Crystal; Symmetry; Functional; Electron effective mass [mₑ]
LaMoO4Cl; P2_1/c, monoclinic; ML-r²SCAN; 4